Output of a DFT surrogate for known or invented materials (not simulated directly).

When AlTi2V2Se8 (No. 44) is calculated with ML-r2SCAN meta-GGA, the universal anisotropy index is 0.228.

When SbPt2 (No. 12) is calculated with ML-r²SCAN+rVV10, the width of hyperbolic range is 0.000 eV.

When a B2 HoMg (110)/rhombohedral Sr3P2O8 (01-12) stack is calculated with ML-r²SCAN+rVV10, the interface dipole is 2.13 eV.

When YAu4Al2 (No. 139) is calculated with ML-r2SCAN meta-GGA, the elastic constant (C44) is 29.1 GPa.

We ran ML-r2SCAN meta-GGA on Sn(PO4)F (No. 14) and found that its Debye temperature is 458 K.

We ran ML-r2SCAN meta-GGA on Ba2Sr6In (No. 6) and found that its states at the Fermi level is 0.627 per eV per atom.

We ran ML-r²SCAN with HSE06's shift on amorphous La0.9Ti0.1O1.55 (remark: a learned potential made the glass; this method failed a lab check) and found that its refractive index at 633 nm is 2.093.

When amorphous Hf0.29Zr0.27Ta0.27Ti0.17O2.135 is calculated with ML-r²SCAN+rVV10 (remark: a learned potential made the glass), the mean bond length is 2.054 Å.

We ran ML-r²SCAN shifted to the HSE06 gap on LaAgO3 (Pbcm) and found that its birefringence at 589 nm is 0.48.

We ran ML-r2SCAN meta-GGA on Al2Pd8Sn (No. 12) and found that its rms Fermi velocity is 6.24 ×10⁵ m/s.

We ran ML-r2SCAN meta-GGA on CaScSi2 (No. 38) and found that its reflectance (633 nm) is 37.8 %.

We ran ML-r2SCAN meta-GGA on Fe7N17 (No. 12) and found that its largest atomic moment is 2.54 μB.